At the ML-r2SCAN level, TiZn2Ga4B2Ir5W2 in P4/mbm shows a transverse elastic wave velocity vt of 2.79 km/s.
At the ML-r2SCAN+rVV10 with HSE06 band edges level, a film of Fm-3m NdS(100) on R-3c InF3(0001) (remark: this method failed a lab check; 4f levels left out) shows a hole injection barrier of 6.34 eV.
At the ML-r2SCAN+SOC level, MgHfF6 in Fm-3m shows a SOC-induced conduction-band spin splitting of 0.0 meV.
According to ML-r2SCAN+rVV10 with HSE06 band edges, an As-on-Se substitution (As_Se) in zirconium triselenide in P21/m (remark: further charges may be stable) has a (0/-1) acceptor level below the conduction band of 0.49 eV.
According to ML-r2SCAN+rVV10, I4/mmm Ca4Sb2O(001) on R-3m KPrS2(10-14) has a closest atomic contact across the interface of 2.82 angstrom.
According to ML-r2SCAN, Y3ScIr2PtZn2 in Amm2 has an interband contribution to ε2 at 1.25 eV of 33.0.
At the ML-PBEsol level, CaHf12Be3Nb12Ge8 in I4/m shows a cell volume per atom of 17.6 Å^3/atom.
At the ML-HSE06+SOC level, the junction between Al0.5Ga0.5P and In0.5Ga0.5As (substrate: GaP0.4375Sb0.5625(001)) shows an estimated energy gap of Al0.5Ga0.5P of 1.29 eV.
According to ML-r2SCAN shifted to the HSE06 gap, TbHAs4O12 in P21/c has a long-wavelength limit of the optical refractive index n∞ of 1.74.
According to ML-r2SCAN+U shifted to the HSE06 gap, Y2Mn4BeCr2O12 in Cm has a long-wavelength limit of the optical refractive index n∞ of 2.08.
At the ML-r2SCAN level, TiTaC in Pnma shows a width of the hyperbolic frequency range of 0.000 eV.
At the ML-r2SCAN level, FeCoAl in Pnma shows an average interband dielectric loss factor ε″ over the 800–2500 nm band of 26.1.